Approximate values: calculated results with some random noise added.

The change in the band discontinuities ΔE_v and ΔE_c (In₀.₅Al₀.₅P minus In₀.₅Ga₀.₅P) for interfacial P-site N in the In₀.₅Al₀.₅P/In₀.₅Ga₀.₅P(001) heterostructure (1.55 × 10¹⁴ atoms per square centimeter), according to approximate r2SCAN, is about 0.0 eV.
Entry for migration of the H interstitial in germanium (1- charge state): approximate HSE06 3D migration barrier = 0.3 eV.
The (3+/2+) CTL above the VBM that approximate r2SCAN assigns to the As(B)–As(B) center in zinc-blende boron arsenide is 0.12 eV.
If approximate PBE0 is used for the La(Al)–Oᵢ center in corundum (alumina), the resulting (1+/0) CTL above the VBM is 1.87 eV.
The energy of segregation to the interface from within GaAs obtained with approximate r2SCAN for substitutional Sc on the Al or Ga site at the Al₀.₅Ga₀.₅As/GaAs(001) heterointerface (1.56 × 10¹⁴ atoms per square centimeter) is 0.0 eV.
Entry for the V(O)–V(O) center in wurtzite beryllium oxide (P6₃mc, #186): approximate HSE06 metastable (2-/3-) CTL above the VBM = 8.7 eV.
